Surrogate-model predictions

Within ML-predicted HSE06, Hf on Si's site next to Sb on Si's site in β-Si3N4 (space group P63/m) (remark: shallow levels aren't counted) is found to have a (-/2-) defect level below the bottom of the conduction band of 0.9 eV.
Migration of the Sb_{Be}–V_{Be} pair in BeO (beryllia) (space group No. 186) (wurtzite, +1 charge state) was studied in surrogate HSE06, where its migration barrier equals 2.94 eV.
Within surrogate r2SCAN, Pd diffusing interstitially in BN (boron nitride) (space group No. 216) (zinc-blende, neutral) is found to have a migration barrier of 1.24 eV.
A Fe–Cl defect pair (Fe_{i}–Cl_{i}) in c-silicon was studied in ML-estimated HSE06 (remark: shallow levels aren't counted), where its (2+/+) defect level below the bottom of the conduction band equals 1 eV.
A Lu–Cu defect pair (Lu_{Zr}–Cu_{Zr}) in monoclinic zirconium dioxide (space group No. 14) was studied in ML-predicted HSE06 (remark: shallow levels aren't counted), where its (3-/4-) defect level above the top of the valence band equals 3.28 eV.
As diffusing interstitially in ZrSiO4 (zirconium orthosilicate) (space group No. 141) (zircon-type, -1 charge state) was studied in ML-r2SCAN, where its migration barrier equals 0.62 eV.
A H–I defect pair (H_{i}–I_{Se}) in zinc-blende ZnSe was studied in ML-predicted HSE06, where its binding energy E_b for E_F at the CBM (> 0 is attractive) equals 0.73 eV.
A Mn–Al defect pair (Mn_{i}–Al_{Ga}) in zinc-blende gallium antimonide (space group No. 216) was studied in surrogate HSE06, where its binding energy E_b for neutral defects (> 0 is attractive) equals 0.12 eV.